Rough figures, taken from calculations and perturbed at random

Formula & Symmetry & Case & Theory & Remark & Result \\
\hline
monoclinic HfO2 & P21/c & Mg on Hf's site next to Y on Hf's site & approximate HSE06 & the host may rearrange around Mg_Hf–Y_Hf(+2); the host may rearrange around Mg_Hf–Y_Hf(+1) & E(2+/+) - E_VBM 0.29 eV \\
wurtzite GaN & P63mc & Fe on Ga's site next to Sn on Ga's site & approximate HSE06 & - & binding energy of the complex (Fe_Ga× + Sn_Ga• → (Fe_Ga-Sn_Ga)•, positive means attraction) 0.22 eV \\
α-alumina & R-3c, rhombohedral & C dopant on an O site (C_O) & approximate HSE06 & - & E(3+/2+) - E_VBM 2.31 eV \\